Estimates for ideal, clean interfaces

Within ML-r2SCAN+rVV10, orthorhombic Cu₃Sn (021) on a cubic KCl (100) substrate (remark: this method failed a lab check: work of separation) is found to have a work of separation of 0.38 J/m².
Within ML-r2SCAN+rVV10, tetragonal Ta₂Ni (110) on a SiO₂ (101) [I4̄2d] substrate (remark: this method failed a lab check: work of separation) is found to have a work of separation of 3.25 J/m².
Within ML-r2SCAN+rVV10, cubic Al (110) on a cubic CaF₂ (110) substrate (remark: this method failed a lab check: work of separation) is found to have a work of separation of 0.6 J/m².
tetragonal YSi₂ (101) on a rhombohedral B₁₃C₂ (011̄2) substrate was studied in ML-r2SCAN+rVV10, where its work of separation equals 3.11 J/m².
orthorhombic Y₃Ge₅ (010) on a tetragonal Hf₃Si₂ (100) substrate was studied in ML-r2SCAN+rVV10, where its work of separation equals 2.57 J/m².
Within ML-r2SCAN+rVV10, orthorhombic BaBr₂ (001) on a trigonal BaMg₂Bi₂ (0001) substrate is found to have a work of separation of 0.69 J/m².
Within ML-r2SCAN+rVV10, cubic Ag (111) on a cubic VRh₃ (100) substrate is found to have a work of separation of 3.3 J/m².
tetragonal TiGa₃ (112) on a cubic LaAlO₃ (100) substrate was studied in ML-r2SCAN+rVV10 (remark: this method failed a lab check: work of separation), where its work of separation equals 1.69 J/m².
Within ML-r2SCAN+rVV10, orthorhombic YScO₃ (110) on a rhombohedral IrF₃ (011̄2) substrate is found to have a work of separation of 2.19 J/m².
orthorhombic NiB (111) on a tetragonal InBi (001) substrate was studied in ML-r2SCAN+rVV10, where its work of separation equals 0.78 J/m².
cubic Cs (111) on a hexagonal MoC (101̄1) substrate was studied in ML-r2SCAN+rVV10, where its work of separation equals 0.68 J/m².
rhombohedral PdCoO₂ (0001) on an orthorhombic Pd₃S (111) substrate was studied in ML-r2SCAN+rVV10, where its work of separation equals 3.3 J/m².
Within ML-r2SCAN+rVV10, cubic V₃Sb (110) on an orthorhombic Sb₂S₃ (100) substrate (remark: this method failed a lab check: work of separation) is found to have a work of separation of 4.02 J/m².
orthorhombic PdSe₂ (001) on a tetragonal Mg₂NF (001) substrate was studied in ML-r2SCAN+rVV10, where its work of separation equals 0.66 J/m².
Within ML-r2SCAN+rVV10, tetragonal CdSiAs₂ (101) on a cubic BaZrO₃ (100) substrate is found to have a work of separation of 0.5 J/m².
Within ML-r2SCAN+rVV10, cubic KI (110) on a trigonal Li₂ZrF₆ (101̄0) substrate is found to have a work of separation of 0.21 J/m².